Values estimated by a neural network for real and hypothetical materials (not first-principles results).

[ML-HSE06 + spin-orbit coupling] Ge/Al₀.₈₁₂₅Ga₀.₁₈₇₅As₀.₁₂₅P₀.₈₇₅ interface on InP(001) (remark: this method failed a lab check): VBO (first layer − the second layer) = 1.17 eV